These calculated values have been blurred a little, so none is exact

formula  symmetry  case  method  remark  Eb (Fermi level at the host's own trapped hole's level, positive = bound) [eV]
beta-Ga2O3  C2/m  silicon at the gallium position complexed with the gallium vacancy  approximate hybrid DFT (HSE06)  Si_Ga–v_Ga(+2) can rearrange into a lower defect; the host may rearrange around Si_Ga–v_Ga(+2); Si_Ga–v_Ga can rearrange into a lower defect; v_Ga(+2) can rearrange into a lower defect; the host may rearrange around v_Ga(+2); v_Ga can rearrange into a lower defect  -0.44